Calculated results with some random noise added

Q: What does approximate HSE06 give for a pair made of Ca at the Al position and Ca at the Al position in α-Al$_{2}$O$_{3}$ in R$\bar{3}$c, rhombohedral?
A: The association energy for (Ca$_{\mathrm{Al}}$-Ca$_{\mathrm{Al}}$)$^{2-}$ formed from Ca$_{\mathrm{Al}}^{-}$ + Ca$_{\mathrm{Al}}^{-}$ (energy cost of separating the pair) is -0.19 eV.

Q: What does approximate HSE06 give for a pair made of N at the O position and F at the O position in o-HfO$_{2}$ in Pca2$_{1}$, orthorhombic (remark: the host may rearrange around F_O–N_O(+6); F_O–N_O(+6) may not be converged; the host may rearrange around N_O(+7); N_O(+7) may not be converged)?
A: The association energy for Fermi level at the host's own trapped hole's level (energy cost of separating the pair) is -1.04 eV.